At the ML-r2SCAN+rVV10 with HSE06 band edges level, a L10 NbIr(110) contact to tetragonal AlInP2(100) [zincblende (110)] (remark: this method failed a lab check) shows an n-type barrier height of 0.89 eV.